Machine-learning estimates, not calculations

| Crystal | Functional | Interfacial work of separation [J m-2] |
|---|---|---|
| rhombohedral CaSnF6(01-12) with a perovskite KMgH3(110) overlayer | ML-estimated r²SCAN+rVV10 | 1.03 |
| hexagonal NbN(10-10) with a hexagonal LaGa2(0001) overlayer | ML-estimated r²SCAN+rVV10 | 2.88 |